Approximate values: calculated results with some random noise added.

With the approximate r²SCAN+rVV10 functional, the energy per unit area to separate the interface into unrelaxed slabs for monolayer WSi2N4 on NbSe2 works out to 0.12 J/m².
Applied to tantalum disulfide/1L-WSSe (S side down), approximate r²SCAN+rVV10 gives the energy per unit area to separate the interface into unrelaxed slabs as 0.3 J/m².
Question: For the interface between crystalline hafnium carbide and hafnium silicate, with 2 interfacial O atoms per nm² (remark: a learned potential made the glass), what is the work per unit area to separate the interface without relaxation in approximate r2SCAN meta-GGA? Answer: about 1.8 J/m².
The approximate r2SCAN meta-GGA data give the work per unit area to separate the interface without relaxation for the interface between crystalline MoTiN2 and hafnium oxide, with 4.5 interfacial O atoms per nm² (remark: a learned potential made the glass) as about 4.72 J/m².
Q: What is the approximate r2SCAN meta-GGA work per unit area to separate the interface without relaxation for crystalline TiC on amorphous Al2O3 (remark: a learned potential made the glass)? A: about 1.4 J/m².
Entry for the interface between crystalline MoYN2 and alumina, with 4.5 interfacial O atoms per nm² (remark: a learned potential made the glass): approximate r2SCAN meta-GGA work per unit area to separate the interface without relaxation = about 3.7 J/m².
As for the interface between crystalline Zr3NbC4 and hafnium oxide (remark: a learned potential made the glass), the work per unit area to separate the interface without relaxation with approximate r2SCAN meta-GGA comes out at about 1.45 J/m².
Going by approximate r2SCAN meta-GGA, the work per unit area to separate the interface without relaxation for the interface between largely disordered CrHf and hafnium silicate, with 7 interfacial O atoms per nm² (remark: a learned potential made the glass) should be about 1.69 J/m².
System: the interface between W3Ti and alumina (remark: a learned potential made the glass); functional: approximate r2SCAN meta-GGA; work per unit area to separate the interface without relaxation: about 3.23 J/m².
The work per unit area to separate the interface without relaxation for the interface between strontium and hafnium silicate (remark: a learned potential made the glass), according to approximate r2SCAN meta-GGA, is 2.7 J/m².
